ML-DFT-r2SCAN gives the (100) facet of orthorhombic MnSn2O6 in Pbcn an ionization potential of 7.48 eV.